1. Cs3Gd2H3IBr5 [Pnma]: ML-r2SCAN bandgap (r2SCAN, SOC not included) 3.17 eV